Calculated results with some random noise added

{"formula": "wurtzite AlN", "case": "silicon substituting for aluminum beside substitutional calcium on the aluminum sublattice", "xc": "approximate HSE06", "binding energy (attraction positive) for Ca_Al(0) + Si_Al(+1) → Ca_Al–Si_Al(+1) [eV]": 0.3}
{"formula": "monoclinic HfO2", "case": "calcium on the hafnium site paired with calcium on the hafnium site", "xc": "approximate HSE06", "remark": "the host may rearrange around Ca_Hf–Ca_Hf(-2)", "thermodynamic -2/-4 level above the valence band [eV]": 2.18}
{"formula": "β-Ga2O3", "case": "substitutional C on the O site as a nearest neighbour of Ge substituting for Ga", "xc": "approximate HSE06", "binding energy when E_F lies at mid-gap [eV]": -0.46}
{"formula": "diamond cubic Si", "case": "Sb atom occupying a Si site paired with an extra, interstitial N atom", "xc": "approximate HSE06", "fixed-charge binding energy for Sb_Si(+1) + N_i(0) → Sb_Si–N_i(+1) [eV]": 0.5}
{"formula": "4H-CSi", "case": "phosphorus replacing silicon paired with vanadium replacing silicon", "xc": "approximate HSE06", "transition level ε(+/0) measured down from the CBM [eV]": 1.59}
{"formula": "GaN", "sg": "P63mc", "case": "Ge_Ga–V_Ga complex carrying total charge -2, wurtzite", "xc": "approximate r2SCAN", "migration enthalpy (within the (0 0 1) plane) [eV]": 2.94}
{"formula": "quartz (SiO2)", "sg": "P3221", "case": "first-neighbour pair formed by P on the Si sublattice and P occupying one Si site", "xc": "approximate HSE06", "remark": "the host may rearrange around P_Si–P_Si(0)", "binding energy (positive if they attract) (P_Si(-1) + P_Si(+1) → P_Si–P_Si(0)) [eV]": 2.4}
{"formula": "cuprite (Cu2O)", "case": "Na_Cu substitutional defect directly beside Zn at a site normally held by Cu", "xc": "approximate HSE06", "binding energy of the neutral pair [eV]": 0.14}